Estimated by a model fitted to DFT

AgMg(110)/rock salt-type NaCl(110) stack by ML-r2SCAN+rVV10 (remark: this method failed a lab check: a work of adhesion's change between two substrates) → work of separation 0.49 J/m2
orthorhombic Hf$_3$AlN(010)/pyrite-type PdSb$_2$(110) by ML-r2SCAN+rVV10 → work of separation 3.78 J/m2
Pnma Ru2Si(100) on Im-3m Li(110) by ML-r2SCAN+rVV10 → work of separation 2.71 J/m2
trigonal Mg$_4$Ta$_2$O$_9$(0001)/β-TeO$_3$(0001) by ML-r2SCAN+rVV10 → work of separation 1.88 J/m2
cubic MgS(100)/triclinic HfZrO$_4$(001) [baddeleyite (001)] by ML-r2SCAN+rVV10 → work of separation 1.77 J/m2
monoclinic Pd$_7$Se$_2$(10-1)/tetragonal CoPt(100) by ML-r2SCAN+rVV10 → work of separation 3.5 J/m2
P63/mmc Hf2S(10-12) on I4/m Ti4O5(001) by ML-r2SCAN+rVV10 → work of separation 2.6 J/m2
monoclinic TaS$_3$(10-1)/orthorhombic Co$_2$Si(100) by ML-r2SCAN+rVV10 → work of separation 2.08 J/m2
tetragonal TaO$_2$(100)/WC-type ZrTe(10-11) by ML-r2SCAN+rVV10 → work of separation 1.93 J/m2
CuPd(110)/litharge-type SnO(001) stack by ML-r2SCAN+rVV10 (remark: this method failed a lab check: a work of adhesion's change between two substrates) → work of separation 1.81 J/m2
Pm-3m LaZn(100) on P63/mcm Y5Ge3(10-10) by ML-r2SCAN+rVV10 → work of separation 2.17 J/m2
Y(0001)/thortveitite-type Y$_2$Si$_2$O$_7$(110) stack by ML-r2SCAN+rVV10 (remark: this method failed a lab check: a work of adhesion's change between two substrates) → work of separation 1.42 J/m2
hexagonal K$_3$Sb(10-10)/β-Ba$_2$TiO$_4$(010) by ML-r2SCAN+rVV10 → work of separation 0.76 J/m2
orthorhombic Nb$_2$C(100)/monoclinic Pd$_5$B$_2$(201) by ML-r2SCAN+rVV10 → work of separation 3.87 J/m2
tetragonal PrOBr(001)/cubic Ge(110) by ML-r2SCAN+rVV10 → work of separation 0.23 J/m2
Fm-3m Ir(111) on Pm-3m Ni3Si(110) by ML-r2SCAN+rVV10 → work of separation 4.98 J/m2
β-ThCl$_4$(001)/tetragonal AuI(001) by ML-r2SCAN+rVV10 → work of separation 0.17 J/m2
hexagonal Sr(10-10)/fcc Ag(110) by ML-r2SCAN+rVV10 → work of separation 1.62 J/m2
P63/mmc Co(0001) on Pm-3m TbMg(111) by ML-r2SCAN+rVV10 → work of separation 3.07 J/m2
orthorhombic VB(010)/tetragonal MgSiAs$_2$(101) by ML-r2SCAN+rVV10 (remark: this method failed a lab check: work of separation) → work of separation 2.89 J/m2
fcc Cu(100)/orthorhombic ZnSb(010) by ML-r2SCAN+rVV10 (remark: this method failed a lab check: work of separation) → work of separation 1.78 J/m2
fcc Pd(110)/orthorhombic CaTiO$_3$(001) by ML-r2SCAN+rVV10 (remark: this method failed a lab check: work of separation) → work of separation 1.39 J/m2
body-centered tetragonal In(110)/tetragonal CdSnAs$_2$(100) by ML-r2SCAN+rVV10 (remark: this method failed a lab check: work of separation) → work of separation 0.86 J/m2
Pa-3 PdAs2(110) on P63/mmc Co(0001) by ML-r2SCAN+rVV10 → work of separation 2.47 J/m2